ML-HSE06 gives K2BiPuO6 (Fm-3m) a birefringence of 0.001.
ML-r²SCAN and r²SCAN+rVV10 predicts that GaSeF5 (Pnma) has an electronic polarisability of 7.6 Å³ per formula unit.
ML-r²SCAN gives Sr2Cu2Si2B (C2/m) a resistivity times mean free path along worst axis of 58 ×10⁻¹⁶ Ω m².
ML-r²SCAN+rVV10 gives CsNaPuS3 (Cmcm) a magnetisation of 0.279 T.
ML-r²SCAN predicts that Mo3SClF23 (I4mm) has an elastic constant (C66) of 4.5 GPa.
ML-r²SCAN predicts that GdIrSi5 (P4/mmm) has a longitudinal sound speed of 5.50 km/s.
ML-r²SCAN+rVV10 shifted to the HSE06 gap gives TiOSe (C2) a birefringence at 589 nm of 0.95.
ML-r²SCAN predicts that ordered BaRh2Sb1.5As0.5 (P-4m2) has a formation energy with spin-orbit coupling of -0.79 eV/atom.
ML-r²SCAN with HSE06 band edges gives the point defect Nd_Zn in CuZn2AlS4 (I-42m) (in the growth regime where the defect forms most readily) (remark: further charges may be stable) a formation energy with Fermi level at valence band top (charge -1) of 6.00 eV.
ML-r²SCAN+rVV10 predicts that Cs2KAlSb2 (Ibam) has an elastic constant (C13) of 9 GPa.
ML-r²SCAN gives Ti10Nb2Fe12Bi4As5 (P4/mmm) a predicted band gap with spin-orbit coupling of 0.00 eV.
ML-r²SCAN gives Ho5Ni2Sb (I4/mcm) (remark: 4f moments left out) a largest atomic moment of 0.059 μB.
ML-r²SCAN gives Ca4ScTa3N8 (R-3m) a states at Fermi level of 0.201 per eV per atom.
ML-r²SCAN gives Zr2NiGe2 (C2/m) a cohesive energy with spin-orbit coupling of 5.50 eV/atom.
ML-r²SCAN predicts that Sr2Co(BO3)2 (C2/m) has an elastic constant (C33) of 149 GPa.
ML-r²SCAN gives Sc2ZrZn (P4/mmm) an interband ε2 (1.25 eV) of 27.4.